Surrogate-model predictions

germanium-I, Be_Ge-Zn_Ge pair by ML-predicted HSE06 (remark: shallow levels aren't counted) -> (−3/−4) thermodynamic transition level above the valence band edge 0.63 eV
β-gallium oxide, Ga-vacancy-assisted migration of Ga-site Sr, q = -4 by ML-estimated HSE06 -> migration barrier 2.34 eV